Approximate values from a learned model for known or invented materials (not first-principles results).

ML-HSE06 with spin–orbit coupling predicts that the In$_{0.8125}$Al$_{0.1875}$As–In$_{0.6875}$Al$_{0.125}$Ga$_{0.1875}$As heterointerface on InP(001) has a predicted E$_{g}$(In$_{0.8125}$Al$_{0.1875}$As) of 0.75 eV.

ML-HSE06 with spin–orbit coupling predicts that the In$_{0.75}$Al$_{0.25}$As$_{0.125}$P$_{0.875}$–Zn$_{0.6875}$Cd$_{0.3125}$Se$_{0.5625}$Te$_{0.4375}$ heterointerface on In$_{0.625}$Ga$_{0.375}$P(001) has a predicted E$_{g}$(In$_{0.75}$Al$_{0.25}$As$_{0.125}$P$_{0.875}$) of 1.84 eV.